{"formula": "lanthanum titanium vanadium sulfide La2TiVS6", "sg": "P21/c", "xc": "ML-r2SCAN", "direction-averaged phonon thermal conductivity of the isotopically pure crystal at 300 K from the Boltzmann transport equation with r2SCAN [W/m-K]": 2.34}
{"formula": "potassium actinium telluride KAcTe2", "sg": "Fd-3m", "case": "at 300 K", "xc": "ML-r2SCAN+rVV10", "monoisotopic lattice thermal conductivity [W/m-K]": 2.35}
{"formula": "Zn4Se3S", "sg": "Pmn21", "case": "at 300 K", "xc": "ML-r2SCAN+rVV10", "monoisotopic lattice thermal conductivity [W/m-K]": 16.0}
{"formula": "Rb2SiSe4", "sg": "C2/m", "case": "at 300 K", "xc": "ML-r2SCAN+rVV10", "monoisotopic lattice thermal conductivity [W/m-K]": 0.57}
{"formula": "SrGa2SiO6", "sg": "P21/c", "case": "at 300 K", "xc": "ML-r2SCAN", "monoisotopic lattice thermal conductivity [W/m-K]": 2.33}
{"formula": "ordered In2Se0.75S2.25", "sg": "Pmma", "case": "at 300 K", "xc": "ML-r2SCAN", "monoisotopic lattice thermal conductivity [W/m-K]": 1.79}
{"formula": "lithium indium nitride Li6InN3", "sg": "P-1", "case": "temperature: 300", "xc": "ML-r2SCAN", "direction-averaged phonon thermal conductivity of the isotopically pure crystal at 300 K from the Boltzmann transport equation with r2SCAN [W/m-K]": 3.15}
{"formula": "Mg2CdZn2Se5", "sg": "Cmc21", "case": "temperature: 300", "xc": "ML-r2SCAN+rVV10", "direction-averaged phonon thermal conductivity of the isotopically pure crystal at 300 K from the Boltzmann transport equation with r2SCAN [W/m-K]": 5.8}
{"formula": "PbGeTe2", "sg": "Pm", "xc": "ML-r2SCAN+rVV10", "direction-averaged phonon thermal conductivity of the isotopically pure crystal at 300 K from the Boltzmann transport equation with r2SCAN [W/m-K]": 1.56}
{"formula": "Ga2GeAs2", "sg": "R3m", "case": "temperature: 300", "xc": "ML-r2SCAN", "direction-averaged phonon thermal conductivity of the isotopically pure crystal at 300 K from the Boltzmann transport equation with r2SCAN [W/m-K]": 35}
{"formula": "zinc calcium selenide ZnCaSe2", "sg": "P-3", "case": "at 300 K", "xc": "ML-r2SCAN", "monoisotopic lattice thermal conductivity [W/m-K]": 2.15}
{"formula": "gold indium telluride AuInTe", "sg": "Pnma", "case": "at 300 K", "xc": "ML-r2SCAN+rVV10", "monoisotopic lattice thermal conductivity [W/m-K]": 1.67}
{"formula": "scandium gallium hafnium oxide ScGaHfO5", "sg": "Cc", "case": "at 300 K", "xc": "ML-r2SCAN", "monoisotopic lattice thermal conductivity [W/m-K]": 9.0}
{"formula": "PmSmMgSiO6", "sg": "P-1", "case": "at 300 K", "xc": "ML-r2SCAN", "monoisotopic lattice thermal conductivity [W/m-K]": 3.8}
{"formula": "Mg2TcZrO6", "sg": "Cmc21", "case": "at 300 K", "xc": "ML-r2SCAN+U", "monoisotopic lattice thermal conductivity [W/m-K]": 4.0}
{"formula": "barium cadmium lutetium fluoride BaCdLuF7", "sg": "P2/c", "case": "at 300 K", "xc": "ML-r2SCAN", "monoisotopic lattice thermal conductivity [W/m-K]": 1.42}